These calculated values have been blurred a little, so none is exact.

The approximate HSE06 hybrid DFT data give the metastable (−/2−) double acceptor level below the conduction band for Al_Y-Va_Y in cubic yttrium oxide (Ia-3, cubic) (remark: the host may rearrange around Al_Y–v_Y(-1)) as 3.56 eV.
System: Mg_Zn-N_O in IGZO (InGaZnO4) (P2/m, monoclinic, ordered mixed crystal); functional: approximate HSE06 hybrid DFT; metastable (3+/2+) triple donor level below the conduction band: 2.04 eV.
Turning to Sc_Hf-Ta_Hf in ferroelectric orthorhombic hafnium oxide, the approximate HSE06 hybrid DFT metastable (2−/3−) triple acceptor level below the conduction band amounts to 0.64 eV.
Note on Zr_Al-H_i in w-aluminum nitride: metastable (+/0) donor level below the conduction band with approximate HSE06 hybrid DFT is 3.3 eV.
Using approximate HSE06 hybrid DFT, we find that the metastable (5+/4+) transition level below the conduction band for N_O-Va_O in ferroelectric orthorhombic hafnium oxide (remark: N_O–v_O(+5) may not be converged; a level of N_O–v_O may be missing) is about 4.83 eV.
For C_O-Zr_Hf in o-hafnium oxide (Pca21, orthorhombic) (remark: C_O–Zr_Hf(+6) has rearranged away from the named sites; the host may rearrange around C_O–Zr_Hf(+6); C_O–Zr_Hf(+6) may not be converged), approximate HSE06 hybrid DFT gives the metastable (6+/5+) transition level below the conduction band as 2.94 eV.
The predicted metastable (4+/3+) transition level below the conduction band for Mg_Hf-N_O in o-hafnium oxide (Pca21, orthorhombic), using approximate HSE06 hybrid DFT, is about 5.46 eV.
Modelling C_O-W_Hf in monoclinic hafnium oxide (remark: C_O–W_Hf can rearrange into a lower defect) with approximate HSE06 hybrid DFT, one finds that the metastable (2+/+) double donor level below the conduction band is 2.93 eV.
The approximate HSE06 hybrid DFT number for the metastable (+/0) donor level below the conduction band of B_Mg-N_O in periclase (magnesium oxide) is 5.24 eV.
The table lists the approximate HSE06 hybrid DFT metastable (+/0) donor level below the conduction band for Cl_O-Y_Al in corundum (alumina) as about 0.04 eV.
The metastable (0/−) acceptor level below the conduction band that approximate HSE06 hybrid DFT assigns to Al_Zr-H_i in ordered Hf0.5Zr0.5O2 (Pc, monoclinic, ordered mixed crystal) is about 0.2 eV.
With the approximate HSE06 hybrid DFT functional, the metastable (5+/4+) transition level below the conduction band for N_O-Nb_Zr in monoclinic zirconia (P21/c, monoclinic) (remark: N_O–Nb_Zr(+5) may not be converged) works out to about 3.7 eV.
The metastable (−/2−) double acceptor level below the conduction band obtained with approximate HSE06 hybrid DFT for Ge_Y-N_O in cubic yttrium oxide (Ia-3, cubic) is about 2.45 eV.
Within the approximate HSE06 hybrid DFT approximation, the metastable (−/2−) double acceptor level below the conduction band for Ba_Hf-La_Hf in monoclinic hafnium oxide (remark: the host may rearrange around Ba_Hf–La_Hf(-1)) takes the value about 4.00 eV.
Checked the approximate HSE06 hybrid DFT metastable (2+/+) double donor level below the conduction band for As_Si-P_Si in 4H-silicon carbide and got about 0.1 eV.
Property: metastable (2−/3−) triple acceptor level below the conduction band; system: C_O-Si_Al in sapphire (alumina); approximate HSE06 hybrid DFT value: 0.80 eV.
Approximate HSE06 hybrid DFT | Cl_O-Hf_Zr in monoclinic zirconia (P21/c, monoclinic) (remark: Cl_O–Hf_Zr(+3) has rearranged away from the named sites; the host may rearrange around Cl_O–Hf_Zr(+3)) | metastable (3+/2+) triple donor level below the conduction band | about 4.74 eV
